# Learned estimates of DFT results for real and hypothetical materials

CaIn5O8 [F-43m], (100) surface plane by ML-RPBE => ΔE_H (RPBE) -0.26 eV
YIr3B [Pm-3m], (110) surface plane by ML-RPBE => ΔE_N (RPBE) -0.84 eV
Mg2Pd3Bi2 [R3m], (10-11) surface by ML-RPBE => ΔE_H (RPBE) -0.01 eV
Hf2Nb [P-31m], (11-21) surface plane by ML-RPBE => ΔE_H (RPBE) -0.96 eV
MgAl2O4 [Fd-3m], (311) surface plane by ML-RPBE => ΔE_O (RPBE) 1.70 eV
CuFeSc2O6 [C2/m], (001) surface plane by ML-RPBE => CH3 adsorption energy (RPBE) -0.04 eV
Sr2Pd3Ag [R-3m], (0001) surface plane by ML-RPBE => ΔE_N (RPBE) 0.56 eV
TiGa3 [Immm], (110) surface by an ML model of the study of adsorption in HSE06+D4 (starting from r2SCAN+rVV10's structures) => CO adsorption energy (HSE06+D4) -1.53 eV